Machine-learning estimates for materials that may not exist (not first-principles results).

ML-r2SCAN+rVV10 run on Os(0001) on YB6(111) (calcium hexaboride structure) (remark: this method failed a lab check) finished: work of separation = 3.28 J/m²
ML-DFT (r2SCAN) run on TiTa3B4 [Pmm2, #25] finished: bulk modulus = 280 GPa
ML-r2SCAN+rVV10 run on NaAt3PbKr3 [P-4m2, #115] finished: hole mass = 0.53 m_e
ML-hybrid DFT (HSE06) run on NaLuMg4S6 [R-3m, #166] finished: predicted band gap = 3.63 eV
ML-r2SCAN+rVV10 with HSE06 band edges run on La(001) coating on LiCl(001) (rock salt type) finished: electron barrier = 2.26 eV
ML-DFT (r2SCAN) run on GdPt3As2 [P6/mmm, #191], neutral v_Pt, Pt-rich finished: formation energy = 0.25 eV
ML-r2SCAN+rVV10 run on Al2SnAs2 [R-3m, #166], (01-12) surface plane finished: work function = 4.52 eV
ML-DFT (r2SCAN) run on ScNi12Zn3 [Im-3m], (111) surface finished: surface energy = 1.94 J/m2